Machine-learning estimates (not first-principles results).

| formula | symmetry | functional | electron effective mass along c [mₑ] |
|---|---|---|---|
| WN2 | P-6m2 | ML-r2SCAN meta-GGA | 0.61 |
| AgLaSrSe3 | Cmcm | ML-r²SCAN+rVV10 | 1.38 |
| Rb4CdBr6 | R-3c | ML-r²SCAN+rVV10 | 0.45 |
| ordered CuBSe1.5S0.5 | C2 | ML-r²SCAN+rVV10 | 0.43 |
| BiOF | Amm2 | ML-r²SCAN+rVV10 | 0.62 |
| Ba3NbAs3O | Pnma | ML-r²SCAN+rVV10 | 1.44 |
| Mg2PCl | Pc | ML-r²SCAN+rVV10 | 0.37 |
| WVInF6 | P3 | ML-r²SCAN+U+rVV10 | 1.22 |
| HfTiF7 | Amm2 | ML-r²SCAN+U | 10.0 |
| AlRb6P3 | I4mm | ML-r²SCAN+rVV10 | 0.29 |
| InBiCa2Te5 | Cmc2_1 | ML-r²SCAN+rVV10 | 0.33 |
| SbAlSnS4 | Imma | ML-r2SCAN meta-GGA | 0.45 |
| Bi2Ge2Se5 | P-3m1 | ML-r²SCAN+rVV10 | 0.96 |
| Ac3GaMn2O8 | R-3m | ML-r²SCAN+U | 0.42 |
| AgRb2As | Cmc2_1 | ML-r²SCAN+rVV10 | 0.36 |
| ZnNi2TeO6 | R3 | ML-r²SCAN+U | 0.32 |